Estimated by a model fitted to DFT

ML-estimated HSE06 predicts that the Ge-K pair (Ge$_\text{Ga}$–K$_\text{i}$) in GaN (remark: shallow levels aren't counted) has a charge-state transition level (2+/0) referenced to the VBM of 3.15 eV.
estimated r2SCAN gives V$_\text{In}$-mediated W$_\text{In}$ diffusion in In$_{2}$O$_{3}$ (space group Ia-3, no. 206) (bixbyite, charge state -2) a migration barrier of 3.15 eV.